Estimated by a model fitted to DFT

formula; space group; system; method; remark; result
Hf0.5Zr0.5O2 in hafnia's polar orthorhombic form, with Hf and Zr in alternate (001) planes; -; B_Zr-Si_Hf complex; ML-estimated HSE06; shallow levels aren't counted; transition level for 0/-1 relative to the VBM 1.23 eV
monoclinic HfO2; -; complex of an extra, interstitial N atom and an extra, interstitial N atom; estimated HSE06; shallow levels aren't counted; thermodynamic +2/0 level above the valence band 2.35 eV
germanium; -; interstitial hydrogen beside a Be_Ge substitution; estimated HSE06; -; E_B (neutral) 1.79 eV
AlN; P63mc; O_N + V_N complex with charge +4, wurtzite; surrogate r2SCAN; -; rate-limiting migration barrier 2.41 eV
crystalline InGaZnO4, with Ga and Zn ordered in rows; -; single Fe atom replacing Ga next to one O atom in an interstitial position; ML-predicted HSE06; shallow levels aren't counted; position of the +1/0 level above the VBM 0.92 eV
zinc-blende SiGe; -; Bi_Si-Sb_Si pair, an ordered alloy; ML-HSE06; -; binding energy (positive if they attract) (Fermi level at the valence band's top) -0.33 eV
theta-Al2O3; -; interstitial H next to interstitial vanadium; ML-estimated hybrid DFT (HSE06); shallow levels aren't counted; transition level ε(+/3+) measured from the VBM 2.68 eV
4H-SiC; P63mc; single C atom replacing Si adjacent to the Cl interstitial; estimated HSE06; -; Fermi-level-dependent binding energy at the valence band's top 1.52 eV
α-quartz SiO2; -; one Be atom in place of a host Si atom and an extra K atom between lattice sites on neighbouring sites; estimated HSE06; -; binding energy (attraction positive) for Be_Si(0) + K_i(+1) → Be_Si–K_i(+1) 1.2 eV
β-Ga2O3; -; complex of C replacing a Ga atom and Li on the Ga site; surrogate HSE06; -; energy gain upon C_Ga(+1) + Li_Ga(-1) → C_Ga–Li_Ga(0) 1.36 eV
CdTe; -; W_Cd-V_Cd pair in the -1 charge state, zinc-blende; ML-predicted r2SCAN; -; migration barrier 1.72 eV
h-BN; P63/mmc; complex of chlorine at a nitrogen site and a Cu_B substitution; ML-predicted HSE06; -; complex binding energy, Cl_N(0) + Cu_B(-2) → Cl_N–Cu_B(-2) 2.35 eV
rhombohedral LiTaO3; -; interstitially diffusing Ba [+2]; estimated r2SCAN; -; diffusion barrier 2.3 eV
diamond cubic elemental silicon; Fd-3m; complex formed by a substitutional silver atom and interstitial vanadium; estimated HSE06; -; Eb (Ag_Si (q = 0) + vanadiumᵢ (q = +1) -> (Ag_Si-vanadiumᵢ) (q = +1), isolated defects minus complex) 1.37 eV
GaP; -; Ba_Ga bound to a nearest-neighbour Ga vacancy with charge -4, zinc-blende; surrogate HSE06; -; migration barrier 2.53 eV
cubic In2O3; -; Hf_In substitutional defect adjacent to the Na_i defect; surrogate HSE06; -; pair binding energy at total charge +2 -0.32 eV